Machine-learning estimates, not calculations

At the ML-estimated r2SCAN+rVV10 level, a film of Sn (100) on Ti2N (110) (remark: this method has passed no lab check, and failed one on pairs that react) shows a work of separation of 2.7 J/m².

According to ML-estimated r2SCAN+rVV10, AlTaO4 (010)/KNdTe2 (10-14) has a work of separation of 1.05 J/m².

At the ML-estimated r2SCAN+rVV10 level, In (001)/Cu3Au (100) shows a work of separation of 2.33 J/m².

At the ML-estimated r2SCAN+rVV10 level, Ru (0001)/NiMnSb (111) shows a work of separation of 4.05 J/m².

According to ML-estimated r2SCAN+rVV10, Pnma ThSe2(100) on Pm-3m KMgF3(100) has a work of separation of 0.22 J/m².

According to ML-estimated r2SCAN+rVV10, WSe2 (0001)/CsS (101) has a work of separation of 0.24 J/m².

According to ML-estimated r2SCAN+rVV10, Zr2Se (100)/NbAs (103) has a work of separation of 2.07 J/m².

According to ML-estimated r2SCAN+rVV10, Ni (110)/ThSe2 (101) (remark: this method failed a lab check: work of separation) has a work of separation of 2.31 J/m².

At the ML-estimated r2SCAN+rVV10 level, NiSi (111)/Cu2ZnSiS4 (110) (remark: this method failed a lab check: work of separation) shows a work of separation of 1.14 J/m².

According to ML-estimated r2SCAN+rVV10, CsF (100)/KI (110) has a work of separation of 0.23 J/m².

At the ML-estimated r2SCAN+rVV10 level, P4/mmm FePd(101) on Fm-3m NdSe(100) shows a work of separation of 2.01 J/m².

At the ML-estimated r2SCAN+rVV10 level, Ir (111)/Nb5Te4 (110) shows a work of separation of 2.47 J/m².